Estimates, from a fitted model

# ML-estimated bulk modulus B [gigapascals]; ML-estimated energy of formation [eV/at.]; ML-estimated thermal conductivity [W/(m K)]
NiCeAl5, 94 -0.50 30.3
YSiPt3, 166 -1.07 10.7
CrPt0.95Ag0.05, 213 -0.25 32.5
tetragonal Bi2CuLa (P4/nmm), 65 -0.64 19.5
GdTeO3, 94 -2.49 2.02
Ge0.82Si0.18, 79 -0.04 20.7
Sc0.08Zr0.92B2, 233 -1.06 93
TmHfTiIr, 119 -0.62 12.5
MgO5Si2, 172 -3.14 5.7
NbSmCa2O6, 140 -3.39 2.01
rhombohedral Te3.422Se0.8N (R-3m), 32.9 0.24 0.97
FeLi7Si2F18, 48.3 -3.23 2.47
MgAg6Te4, 47.0 -0.29 0.266
cubic Nb0.97Ti0.03FeSb (F-43m), 158 -0.34 12.0
CoCl3, 23.1 -0.87 1.89
hexagonal Re2O (P63/mmc), 336 -0.49 29.1